formula & symmetry & system & method & remark & result \\
\hline
amorphous Zn65Cu23Ba12 oxide & - & - & ML-r2SCAN+rVV10 & a learned potential made the glass & formation energy per atom (E$_{form}$) -1.62 eV/atom \\
Ru(0001)/Pb-terminated tetragonal perovskite-type PbTiO$_{3}$(100) interface & - & - & ML-r2SCAN+rVV10 & this method failed a lab check & ideal work of separation 1.15 J m⁻² \\
YCrNi4 & Pmmm & - & ML-r2SCAN meta-GGA & - & formation energy per atom -0.17 eV/atom \\
triclinic C$_{16}$H$_{22}$F$_{4}$I$_{2}$N$_{2}$ & P$\bar{1}$ & - & ML-HSE06 hybrid DFT & - & predicted band gap 4.48 eV \\
Ta3NbV2O15 & Cc & - & ML-HSE06 hybrid DFT & - & predicted band gap 3.68 eV \\
cubic MgAl$_{2}$O$_{4}$ (magnesium aluminum oxide) & Fd$\bar{3}$m & Si incorporated on the Al sublattice, in the growth that favours it most & ML-r2SCAN with HSE06 band edges & further charges may be stable & midgap formation energy 0.24 eV \\
junction between La$_{0.5}$Y$_{0.5}$Sc$_{0.75}$Lu$_{0.25}$O$_{3}$ and Sr$_{0.5}$Pb$_{0.5}$ZrO$_{3}$ on KTaO$_{3}$(001) & - & - & an ML model of a dielectric-dependent hybrid + SOC & this method failed a lab check & CBO (Sr$_{0.5}$Pb$_{0.5}$ZrO$_{3}$ relative to La$_{0.5}$Y$_{0.5}$Sc$_{0.75}$Lu$_{0.25}$O$_{3}$) -1.61 eV \\
tetragonal KNa$_{2}$Ti$_{3}$SbH$_{4}$O$_{12}$ & P4/m & (2 1 0) surface & ML-r2SCAN meta-GGA & - & S adsorption energy (r2SCAN) 0.14 eV \\
1L-MoTe$_{2}$ on a CoSi$_{2}$(111) electrode & - & - & ML-r2SCAN+rVV10 with HSE06 band edges & this method failed a lab check & electron injection barrier 1.08 eV \\
rhombohedral Er$_{2}$Mg$_{11}$Zr$_{6}$Si$_{3}$ (erbium magnesium zirconium silicide) & R3 & - & ML-r2SCAN meta-GGA & without LO-TO splitting & highest Γ-point phonon frequency 334 cm⁻¹ \\
rhombohedral Ru-Pt-Au compound RuPt$_{2}$Au & R$\bar{3}$m & - & ML-r2SCAN meta-GGA & - & average linear thermal expansion coefficient at 300 K 10.8 10⁻⁶/K \\
Sr(001)/C40-type TaSi$_{2}$(10$\bar{1}$1) interface & - & - & ML-r2SCAN+rVV10 & this method failed a lab check & ideal work of separation 1.84 J m⁻² \\
rhombohedral La$_{4}$Ti$_{3}$O$_{12}$ (lanthanum titanium oxide) & R$\bar{3}$ & at 300 K & ML-r2SCAN meta-GGA & - & k$_{L}$ (no isotope scattering) 2.76 W/mK \\
Cs2(OH)Cl & P21/m & O migration by the vacancy mechanism, charge: -2, path: the easiest & ML-HSE06 on a learned potential's paths & - & diffusion barrier 0.65 eV \\
Ba3CeTiS6 & R-3c & at 300 K & ML-r2SCAN+rVV10 & - & k$_{L}$ (no isotope scattering) 2.14 W/mK \\
cubic YZn(111) on orthorhombic CaTiO$_{3}$(001) & - & - & ML-r2SCAN+rVV10 & this method failed a lab check & ideal work of separation 2.13 J m⁻² \\
1L-PbI$_{2}$ on an Ag(100) electrode & - & - & ML-r2SCAN+rVV10 with HSE06 band edges & this method failed a lab check & electron injection barrier -0.25 eV \\
Sr16Cu7MnO28 & P1 & - & ML-r2SCAN+U+rVV10 & - & formation energy per atom -2.33 eV/atom \\
monoclinic CoAl$_{4}$B$_{2}$O$_{10}$ & P2$_{1}$/c & - & ML-r2SCAN+U & - & m$_{e}$* 33 m_0 \\
a-Ge$_{30.9}$Ti$_{5.4}$O$_{45.9}$N$_{17.8}$ & - & - & ML-HSE06 hybrid DFT & a learned potential made the glass & predicted band gap including tail states 3.26 eV \\
junction between InGaP (25% In) and AlAsP (43.75% P) on Ge(110) & - & - & ML-HSE06 + SOC & this method failed a lab check & CBO (AlAs$_{0.5625}$P$_{0.4375}$ relative to In$_{0.25}$Ga$_{0.75}$P) -0.22 eV \\
RuAl(110)/ilmenite-type MgTiO$_{3}$(10$\bar{1}$4) interface & - & - & ML-r2SCAN+rVV10 with HSE06 band edges & - & electron injection barrier 1.17 eV \\
Pd(111)/niobium monoxide-type NbO(110) interface & - & - & ML-r2SCAN+rVV10 & this method failed a lab check & ideal work of separation 3.63 J m⁻² \\
tetragonal Ba$_{4}$Ta$_{2}$O$_{9}$ (barium tantalum oxide) & P$\bar{4}$m2 & - & ML-r2SCAN, quasi-harmonic to first order & - & average linear CTE at 300 K (r2SCAN) 8.9 10⁻⁶/K \\
amorphous Al60Mg40 oxide & - & - & ML-r2SCAN meta-GGA & a learned potential made the glass & predicted band gap including tail states 3.75 eV \\
junction between β-AlIn$_{0.5}$Ga$_{0.5}$O$_{3}$ and β-(Al$_{0.375}$Ga$_{0.625}$)$_{2}$O$_{3}$ on β-Al$_{0.75}$Ga$_{1.25}$O$_{3}$($\bar{2}$01) & - & - & an ML model of a dielectric-dependent hybrid + SOC & this method failed a lab check & CBO (β-Al$_{0.75}$Ga$_{1.25}$O$_{3}$ relative to β-AlIn$_{0.5}$Ga$_{0.5}$O$_{3}$) 0.40 eV \\
hexagonal SrTa$_{4}$O$_{11}$(10$\bar{1}$2)/HfO$_{2}$(010) (Pbca) heterojunction & - & - & ML-r2SCAN+rVV10 with HSE06 band edges & - & VBO (SrTa$_{4}$O$_{11}$ relative to HfO$_{2}$) 0.63 eV \\
CuZn2Rh3O8 & R-3m & - & ML-r2SCAN meta-GGA & - & bulk modulus K 191 GPa \\
ilmenite-type CaSnO$_{3}$(0001) on perovskite YScO$_{3}$(110) & - & - & ML-r2SCAN+rVV10 & this method failed a lab check & ideal work of separation 1.57 J m⁻² \\
1L-α-In$_{2}$Se$_{3}$ (octahedral In down) on an IrO$_{2}$(110) electrode & - & - & ML-r2SCAN+rVV10 & - & unrelaxed separation energy per unit area 0.96 J m⁻² \\
orthorhombic Cs$_{2}$As$_{2}$Se$_{6}$ & Immm & - & ML-r2SCAN+rVV10 & without LO-TO splitting & highest Γ-point phonon frequency 325 cm⁻¹ \\
orthorhombic Y-Ir-In compound YIrIn & Imm2 & - & ML-r2SCAN meta-GGA & - & bulk modulus K 115 GPa \\